1. BaMgMoO5(011) surface [#2]: ML-r²SCAN+U+rVV10 surface energy per unit area 0.67 J/m^2
2. MgAl3SnN5(001) surface [#4]: ML-r2SCAN surface energy per unit area 2.01 J/m^2
3. ZrBeB(112) surface [#109]: ML-r2SCAN surface energy per unit area 2.59 J/m^2
4. Hf5AsSe5 [C2/m], (20-1) surface: ML-r²SCAN+rVV10 surface energy per unit area 0.73 J/m^2
5. GdLiHg7Zn7Se8S8(010) surface [#8]: ML-r2SCAN surface energy per unit area 0.34 J/m^2
6. RhPdPt2 [Fm-3m], (331) surface: ML-r2SCAN surface energy per unit area 1.99 J/m^2
7. CaY5Al2(105) surface [#139]: ML-RPBE surface energy per unit area 0.83 J/m^2
8. ZnRu4O8(111) surface [#44]: ML-r2SCAN surface energy per unit area 1.19 J/m^2
9. CaLaFeO4(010) surface [#20]: ML-r2SCAN surface energy per unit area 1.07 J/m^2
10. NaVSe3(011) surface [#19]: ML-r²SCAN+rVV10 surface energy per unit area 0.30 J/m^2
11. Y2LuN3(10-12) surface [#164]: ML-r²SCAN+rVV10 surface energy per unit area 1.35 J/m^2
12. Ti3MnBe3Ag6(11-23) surface [#148]: ML-r2SCAN surface energy per unit area 1.52 J/m^2
13. BaMn3S4(102) surface [#122]: ML-r²SCAN+rVV10 surface energy per unit area 0.72 J/m^2
14. Ca8Zr7GeO24(001) surface [#87]: ML-r2SCAN surface energy per unit area 1.26 J/m^2
15. TiMoC2 [P63/mmc], (21-30) surface: ML-r2SCAN surface energy per unit area 3.05 J/m^2
16. Mg2H3Cl(10-11) surface [#164]: ML-r2SCAN surface energy per unit area 0.33 J/m^2